Surrogate-model predictions

Task: estimate the estimated HSE06 hybrid DFT result for the Mg-Be pair (MgZr–BeZr) in monoclinic ZrO$_{2}$ (P2$_{1}$/c).
Answer: pairing energy (Be$_\text{Zr}$[0] + Mg$_\text{Zr}$[0] -> (Be$_\text{Zr}$-Mg$_\text{Zr}$)[0], energy cost of separating the pair) 1.4 eV

Task: estimate the estimated HSE06 hybrid DFT result for Ga on Zr's site next to Sr on Zr's site in ZrSiO4 (I41/amd).
Answer: pairing energy (neutral pair from neutral constituents, energy cost of separating the pair) 0.99 eV

Task: estimate the ML-HSE06 hybrid DFT result for the Ta-Ta pair (TaSn–TaSn) in rutile SnO$_{2}$.
Answer: pairing energy (Ta$_\text{Sn}$[+] + Ta$_\text{Sn}$[+] -> (Ta$_\text{Sn}$-Ta$_\text{Sn}$)[2+], energy cost of separating the pair) -0.21 eV

Task: estimate the estimated HSE06 hybrid DFT result for Cl on N's site next to O on N's site in BN (F-43m).
Answer: pairing energy (Cl$_\text{N}$[0] + O$_\text{N}$[+] -> (Cl$_\text{N}$-O$_\text{N}$)[+], energy cost of separating the pair) 1.45 eV

Q: What does surrogate HSE06 hybrid DFT give for Ca on Ga's site next to interstitial Cl in β-Ga2O3 (C2/m)?
A: The pairing energy (Ca$_\text{Ga}$[-] + Cl$_\text{i}$[-] -> (Ca$_\text{Ga}$-Cl$_\text{i}$)[2-], energy cost of separating the pair) is 0.28 eV.

Q: What does estimated HSE06 hybrid DFT give for the W-Cu pair (WLa–CuLa) in hexagonal La$_{2}$O$_{3}$?
A: The pairing energy (neutral pair from neutral constituents, energy cost of separating the pair) is 4.86 eV.

Task: estimate the ML-estimated HSE06 hybrid DFT result for the Li-W pair (Li$_\text{i}$–W$_\text{Si}$) in Si.
Answer: pairing energy (W$_\text{Si}$[0] + Li$_\text{i}$[+] + e⁻ -> (W$_\text{Si}$-Li$_\text{i}$)[0], energy cost of separating the pair) 0.4 eV

Task: estimate the ML-predicted HSE06 hybrid DFT result for the Ga-Se pair (Ga$_\text{i}$–Se$_\text{As}$) in CuAu-type InGaAs$_{2}$ (ordered arrangement of the alloy atoms).
Answer: pairing energy (neutral pair from neutral constituents, energy cost of separating the pair) -0.02 eV

Task: estimate the ML-HSE06 hybrid DFT result for the Se-Cu pair (SeP–CuIn) in InP.
Answer: pairing energy (Cu$_\text{In}$[-] + Se$_\text{P}$[+] -> (Cu$_\text{In}$-Se$_\text{P}$)[0], energy cost of separating the pair) 0.61 eV

Task: estimate the ML-estimated HSE06 hybrid DFT result for the Cr-Ca pair (Cr$_\text{i}$–Ca$_\text{Zn}$) in InGaZnO$_{4}$ (P2/m) (ordered arrangement of the alloy atoms).
Answer: pairing energy (Ca$_\text{Zn}$[0] + Cr$_\text{i}$[4+] -> (Ca$_\text{Zn}$-Cr$_\text{i}$)[4+], energy cost of separating the pair) 0.05 eV

Q: What does ML-predicted HSE06 hybrid DFT give for the Zn-Sn pair (ZnAl–SnAl) in AlN?
A: The pairing energy (p-type limit, E$_{F}$ = E$_{v}$, energy cost of separating the pair) is -0.03 eV.

Q: What does estimated HSE06 hybrid DFT give for the Co-S pair (Co$_\text{i}$–S$_\text{O}$) in rutile GeO$_{2}$?
A: The pairing energy (neutral pair from neutral constituents, energy cost of separating the pair) is 0.17 eV.